# Approximate values from a learned model for possibly hypothetical materials (not calculations)

orthorhombic Br2F2FeK2 in Pmm2, no. 25 by ML-r2SCAN+rVV10 → electron effective mass 6.1 mₑ
triclinic As3Cu3Mo2O17Ti in P1, no. 1 by ML-r2SCAN+U → electron effective mass 4.8 mₑ
AuSiF6 in P-1 by ML-r²SCAN → electron effective mass 27.7 mₑ
Sc2AlZn3Ga3O12 in Immm by ML-r2SCAN+rVV10 → electron effective mass 0.35 mₑ
C6H8BrN in Pnma by ML-r2SCAN+rVV10 → electron effective mass 4.6 mₑ
cubic H8N2O4P10 in I213, no. 199 by ML-r2SCAN+rVV10 → electron effective mass 2.34 mₑ
monoclinic BaGePbS4 in P21/m, no. 11 by ML-r2SCAN+rVV10 → electron effective mass 0.72 mₑ
orthorhombic CuO3Si in Pmma, no. 51 by ML-r2SCAN+U → electron effective mass 11.3 mₑ
orthorhombic BiGdHIS2 in Pmm2, no. 25 by ML-r2SCAN+rVV10 → electron effective mass 0.69 mₑ
C8Li7CoBr3N4O4S in Cc by ML-r2SCAN+rVV10 → electron effective mass 20.7 mₑ
monoclinic BiCo4O8 in C2/m, no. 12 by ML-r2SCAN+U → electron effective mass 5.1 mₑ
hexagonal Ag2Mn2Nb2O29V10 in P63/m, no. 176 by ML-r²SCAN → electron effective mass 9.3 mₑ
InTiPSe5 in P-3 by ML-r2SCAN+rVV10, without spin-orbit coupling, over all directions → electron effective mass 1.55 mₑ
monoclinic Er2O10SrTi3 in P21/m, no. 11 by ML-r²SCAN → electron effective mass 1.29 mₑ
cubic Ba3F2N2Sr in Pa-3, no. 205 by ML-r²SCAN → electron effective mass 0.60 mₑ
rhombohedral AlC4O4·2H2O in R-3, no. 148 by ML-r2SCAN+U+rVV10 → electron effective mass 6.3 mₑ
orthorhombic O6Pa2V in Pnnm, no. 58 by ML-HSE06 with spin-orbit coupling where it matters, over all directions → electron effective mass 11.2 mₑ
CsRbMnBr4 in P21/m by ML-r2SCAN+rVV10 → electron effective mass 0.44 mₑ
tetragonal AsGe2O14Sb2V in P4mm, no. 99 by ML-r2SCAN+rVV10 → electron effective mass 1.07 mₑ
orthorhombic F4GaK in Cmmm, no. 65 by ML-r²SCAN → electron effective mass 0.59 mₑ
triclinic C20H26N4NiO8 in P-1, no. 2 by ML-r2SCAN+rVV10 → electron effective mass 8.0 mₑ
monoclinic AlCr3O5 in C2/m, no. 12 by ML-r²SCAN → electron effective mass 2.61 mₑ
triclinic Br4F14IrK5Se2 in P-1, no. 2 by ML-r²SCAN → electron effective mass 15.4 mₑ
orthorhombic Br3ClRu in Cmcm, no. 63 by ML-r2SCAN+rVV10 → electron effective mass 4.9 mₑ